Machine-learning estimates, not calculations

surrogate HSE06 run on monoclinic HfO2, Y on Hf's site next to interstitial Li finished: binding energy of the neutral pair = 5.28 eV
surrogate HSE06 run on silicon, complex of Sb on the Si site and a Cr atom at an interstitial site finished: binding energy of the +1 complex = 0.08 eV